Machine-learning estimates, not calculations

At the ML-predicted r2SCAN+rVV10 level, TiH<sub>2</sub>(112) deposited on Ag(111) shows a work of interfacial separation of 1.64 J/m².
At the ML-predicted r2SCAN+rVV10 level, Mo<sub>2</sub>C(101) deposited on HfGeO<sub>4</sub>(112) (remark: this method failed a lab check: work of separation) shows a work of interfacial separation of 2.63 J/m².
According to ML-predicted r2SCAN+rVV10, PdGa(100) deposited on V<sub>3</sub>Ge(110) has a work of interfacial separation of 3.66 J/m².
At the ML-predicted r2SCAN+rVV10 level, WSi<sub>2</sub>(101) deposited on Cu<sub>2</sub>CdSiSe<sub>4</sub>(110) (remark: this method failed a lab check: work of separation) shows a work of interfacial separation of 0.95 J/m².
According to ML-predicted r2SCAN+rVV10, Yb(111) deposited on HfS<sub>2</sub>(0001) (remark: this method failed a lab check: work of separation) has a work of interfacial separation of 1.8 J/m².
According to ML-predicted r2SCAN+rVV10, F-43m CuBr(110) on Pnma SrTa2O6(001) has a work of interfacial separation of 0.32 J/m².
According to ML-predicted r2SCAN+rVV10, P63/mmc Pm(0001) on F-43m BP(111)A (remark: this method failed a lab check: work of separation) has a work of interfacial separation of 3.36 J/m².
At the ML-predicted r2SCAN+rVV10 level, Y<sub>4</sub>C<sub>5</sub>(100) deposited on FePt(101) shows a work of interfacial separation of 1.87 J/m².